Values estimated by a neural network for materials that may not exist.

ML-r²SCAN run on rhombohedral AlMn₃C [R3̄m], neutral C vacancy, carbon-rich environment finished: defect formation energy = 0.82 eV